Estimates for ideal, clean interfaces

According to ML-r2SCAN+rVV10, a hexagonal WC(10-10)/tetragonal BaMoO4(001) junction (remark: this method failed a lab check: work of separation) has a work of separation of 0.5 J/m².
According to ML-r2SCAN+rVV10, a tetragonal TiAl(101)/tetragonal W5Si3(100) junction has a work of separation of 3 J/m².
According to ML-r2SCAN+rVV10, Cmcm VB(010) on Pnnm CrB4(100) has a work of separation of 6.1 J/m².
At the ML-r2SCAN+rVV10 level, a monoclinic Ta2Se3(10-1)/cubic Rb2Se(110) junction (remark: this method failed a lab check: work of separation) shows a work of separation of 0.4 J/m².
At the ML-r2SCAN+rVV10 level, a cubic YPt2(110)/tetragonal NbRu(101) junction shows a work of separation of 3.6 J/m².
At the ML-r2SCAN+rVV10 level, a rhombohedral CsICl2(10-11)/cubic CaTe(100) junction shows a work of separation of 0.7 J/m².
At the ML-r2SCAN+rVV10 level, a cubic V(110)/orthorhombic Ag3AsS4(110) junction (remark: this method failed a lab check: work of separation) shows a work of separation of 3.7 J/m².
According to ML-r2SCAN+rVV10, I41md NbP(001) on F-43m TiNiSn(110) (remark: this method failed a lab check: work of separation) has a work of separation of 3.8 J/m².
At the ML-r2SCAN+rVV10 level, Mg(0001) on TaN-ended TaN(0001) (ε-TaN structure) (remark: this method has passed no lab check, and failed one on pairs that react) shows a work of separation of 2.8 J/m².
According to ML-r2SCAN+rVV10, a cubic Nb3Au(100)/cubic Nb(110) junction has a work of separation of 4.4 J/m².
According to ML-r2SCAN+rVV10, LaGaO3(010) covered by Hf(0001) (remark: this method failed a lab check: a work of adhesion's change between two substrates) has a work of separation of 4 J/m².
According to ML-r2SCAN+rVV10, a hexagonal SrAg5(10-10)/orthorhombic K2PtS2(011) junction (remark: this method failed a lab check: work of separation) has a work of separation of 0.9 J/m².